A fitted model's guesses for materials that may not exist (not simulated directly):

ML-RPBE predicts that the (100) surface of CrFeZr (No. 38) has an adsorption energy of CO calculated with the RPBE functional of -2.35 eV.
ML-r2SCAN+rVV10 predicts that PrMo2Rh3Au3 (Pnma) has a compression modulus of 182 GPa.
an ML model of a dielectric-dependent hybrid + SOC predicts that the junction between Ca$_{0.5}$Pb$_{0.5}$Zr$_{0.5}$Hf$_{0.5}$O$_3$ and Ba$_{0.5}$Sr$_{0.5}$ZrO$_3$ on K$_{0.5}$Ag$_{0.5}$Nb$_{0.75}$Sb$_{0.25}$O$_3$(001) (remark: this method failed a lab check) has a VBM of the first layer relative to the second layer of 1.51 eV.
ML-r2SCAN+rVV10 gives CdHg$_3$Se$_4$ (No. 15) (remark: without LO-TO splitting) a highest phonon wavenumber at q = 0 (without LO–TO splitting) of 203 cm⁻¹.
ML-r2SCAN and r2SCAN+rVV10 predicts that O$_3$Se (No. 14) has a high-frequency dielectric constant of 3.27.
ML-r2SCAN+D3 predicts that a-Ge$_{0.11}$Si$_{0.09}$Se$_{0.8}$ (remark: a learned potential made the glass) has a predicted electronic band gap ignoring tail states of 1.81 eV.
ML-HSE06 predicts that AgCl$_2$Rb (No. 63) has a predicted E$_g$ of 3.58 eV.
ML-r²SCAN gives CuNiGeS4 (Imma) a ħω_p of 1.81 eV.
ML-r²SCAN predicts that Sr2GdBiO6 (P21/c) has a high-frequency dielectric constant of 4.32.
ML-r2SCAN+rVV10 gives C$_{14}$H$_{16}$BrNO$_4$ (No. 4) an electron effective mass of 8.6 m0.
ML-r2SCAN+rVV10 with HSE06 band edges gives Sn(100) on LiCl(110) (rock salt structure) an electron Schottky barrier of 4.08 eV.
ML-r²SCAN predicts that CoNi deposited on a-SiO$_2$ (remark: a learned potential made the glass; this method failed a lab check) has a gate electrode EWF of 4.28 eV.